Q: What does ML-r²SCAN + SOC give for MgScRhO4 in Imma?
A: The valence spin splitting coefficient α is 0.000 eV Å.

Q: What does ML-r²SCAN + SOC give for K<sub>4</sub>Hg<sub>3</sub>Cl<sub>10</sub> in Cmc2<sub>1</sub>?
A: The valence spin splitting coefficient α is 0.083 eV Å.

Task: estimate the ML-r²SCAN + SOC result for C<sub>11</sub>H<sub>11</sub>Fe<sub>2</sub>NO<sub>7</sub>S<sub>2</sub> in P-1.
Answer: valence spin splitting coefficient α 0.000 eV Å

Task: estimate the ML-r²SCAN + SOC result for Ba<sub>2</sub>GeS<sub>4</sub> in P4/nmm.
Answer: valence spin splitting coefficient α 0.000 eV Å

Q: What does ML-r²SCAN + SOC give for KCdSbCl<sub>6</sub> in P312?
A: The valence spin splitting coefficient α is 0.051 eV Å.

Q: What does ML-r²SCAN + SOC give for C<sub>11</sub>H<sub>10</sub>Co<sub>2</sub>Cl<sub>2</sub>N<sub>2</sub>S in P-1?
A: The valence spin splitting coefficient α is 0.000 eV Å.

Task: estimate the ML-r²SCAN + SOC result for GeNi<sub>2</sub>S<sub>4</sub>O<sub>16</sub> in Fddd.
Answer: valence spin splitting coefficient α 0.000 eV Å

Q: What does ML-r²SCAN + SOC give for Ba<sub>3</sub>Hg<sub>2</sub>Ge<sub>5</sub>Sb<sub>6</sub>N<sub>4</sub> in P-1?
A: The valence spin splitting coefficient α is 0.000 eV Å.

Q: What does ML-r²SCAN + SOC give for K<sub>12</sub>HfZr<sub>3</sub>In<sub>9</sub>Sb<sub>3</sub>S<sub>32</sub> in C2/c?
A: The valence spin splitting coefficient α is 0.000 eV Å.

Q: What does ML-r²SCAN + SOC give for C9H8Mn2O6 in P-1?
A: The valence spin splitting coefficient α is 0.000 eV Å.

Task: estimate the ML-r²SCAN + SOC result for InHfF<sub>5</sub> in Immm.
Answer: valence spin splitting coefficient α 0.000 eV Å

Task: estimate the ML-r²SCAN + SOC result for Ca(BBr<sub>4</sub>)<sub>2</sub> in Fddd.
Answer: valence spin splitting coefficient α 0.000 eV Å

Q: What does ML-r²SCAN + SOC give for EuB<sub>12</sub>H<sub>12</sub> in P31c?
A: The valence spin splitting coefficient α is 0.057 eV Å.

Q: What does ML-r²SCAN + SOC give for Ca5Sn3GeS13 in Pnnm?
A: The valence spin splitting coefficient α is 0.000 eV Å.

Task: estimate the ML-r²SCAN + SOC result for Ba<sub>4</sub>IrO<sub>6</sub> in P31m.
Answer: valence spin splitting coefficient α 0.087 eV Å

Task: estimate the ML-r²SCAN + SOC result for Na<sub>4</sub>MgU<sub>3</sub>Sb<sub>8</sub> in Cm.
Answer: valence spin splitting coefficient α 0.305 eV Å